Q: What does ML-r2SCAN+U shifted to the HSE06 gap give for NiSb3O6 (space group Pbam, No. 55)?
A: The onset of direct absorption at 10 per μm is 3.63 eV.

Task: estimate the ML-r2SCAN+rVV10 result for Im-3m Cr(100) on Fm-3m La(110).
Answer: shortest distance across 2.88 Å